Machine-learning estimates for real and hypothetical materials

Calculations on La2Mg4RhCu (space group Amm2) with ML-r²SCAN yield an elastic constant C33 of 90 GPa.

With ML-r²SCAN, we obtain for Y3Ga2Ge2PAu (space group P-4m2) an elastic constant C33 of 136 GPa.

Calculations on ScCo2Ag2B4 (space group C2/m) with ML-r²SCAN yield an elastic constant C33 of 275 GPa.

Calculations on the Hf-Zr-Os compound Hf9Zr6Os5 (space group #62) with ML-r²SCAN yield an elastic constant C33 of 217 GPa.

With ML-r²SCAN, we obtain for Zr2IrPt3Al4 (space group P-4m2) an elastic constant C33 of 254 GPa.

With ML-r²SCAN, we obtain for Zn2Si5O12 (space group #5) an elastic constant C33 of 99 GPa.

Calculations on La2AlCo2Ni2Ge3 (space group #119) with ML-r²SCAN yield an elastic constant C33 of 145 GPa.

Calculations on PbCr2O4(PO4)2 (space group P21/c) with ML-r²SCAN yield an elastic constant C33 of 77 GPa.

Calculations on the sodium lithium molybdenum oxide Na2Li11MoO6 (space group #146) with ML-r2SCAN+rVV10 yield an elastic constant C33 of 124 GPa.

With ML-r²SCAN, we obtain for the titanium cobalt hydride TiCoH3 (space group #63) an elastic constant C33 of 306 GPa.

With ML-r²SCAN, we obtain for V3Si2Ir40 (space group Amm2) an elastic constant C33 of 610 GPa.

With ML-r²SCAN, we obtain for the strontium gold germanide SrAu3Ge (space group #129) an elastic constant C33 of 126 GPa.

With ML-r2SCAN+U, we obtain for the manganese aluminum oxide MnAlO4 (space group #109) an elastic constant C33 of 455 GPa.

Calculations on the zinc platinum carbide Zn2Pt13C (space group #38) with ML-r²SCAN yield an elastic constant C33 of 324 GPa.

With ML-r²SCAN, we obtain for SnSeO4 (space group Pm) an elastic constant C33 of 65 GPa.

Calculations on the lanthanum magnesium cobalt germanide LaMgCoGe2 (space group #119) with ML-r²SCAN yield an elastic constant C33 of 148 GPa.

Calculations on the Ni-Ga compound Ni7Ga3 (space group #12) with ML-r²SCAN yield an elastic constant C33 of 302 GPa.

With ML-r2SCAN+rVV10, we obtain for CuC6N5H4 (space group P-1) an elastic constant C33 of 39 GPa.

Calculations on the Al-In-Bi-Ir compound Al7In4Bi4Ir (space group #12) with ML-r²SCAN yield an elastic constant C33 of 78 GPa.

Calculations on the Hf-Ti-Mg compound HfTiMg2 (space group #123) with ML-r²SCAN yield an elastic constant C33 of 85 GPa.

Calculations on the Ta-Co-Mg compound Ta2Co3Mg3 (space group #47) with ML-r²SCAN yield an elastic constant C33 of 157 GPa.

With ML-r²SCAN, we obtain for the zirconium zinc germanide Zr5ZnGe3 (space group #193) an elastic constant C33 of 240 GPa.

With ML-r²SCAN, we obtain for Sc3IrRu2 (space group Cmmm) an elastic constant C33 of 266 GPa.

Calculations on Sb2TeS2 (space group #160) with ML-r2SCAN+rVV10 yield an elastic constant C33 of 37 GPa.

Calculations on the niobium technetium nickel boride Nb5TcNi2B6 (space group #38) with ML-r²SCAN yield an elastic constant C33 of 502 GPa.

Calculations on YTi3In7Pd2 (space group I-4m2) with ML-r²SCAN yield an elastic constant C33 of 144 GPa.

With ML-r2SCAN+U, we obtain for the calcium nickel sulfide CaNi3S4 (space group #40) an elastic constant C33 of 109 GPa.

With ML-r2SCAN+rVV10, we obtain for KSnPS4 (space group P-1) an elastic constant C33 of 27 GPa.

With ML-r²SCAN, we obtain for the zirconium iron germanide ZrFeGe5 (space group #123) an elastic constant C33 of 179 GPa.

Calculations on the Ba-Y-Ir compound BaY2Ir (space group #63) with ML-r²SCAN yield an elastic constant C33 of 51 GPa.

Calculations on the Ca-Mg-Zn compound Ca3Mg3Zn8 (space group #71) with ML-r²SCAN yield an elastic constant C33 of 90 GPa.

Calculations on the Ag-Mg-Al compound Ag4MgAl7 (space group #164) with ML-r²SCAN yield an elastic constant C33 of 153 GPa.